Q: What does ML-PBEsol give for RuC (ruthenium carbide) (P21/m, no. 11)?
A: The energy advantage of parallel spin alignment over the best alternative arrangement is -4 meV per magnetic atom.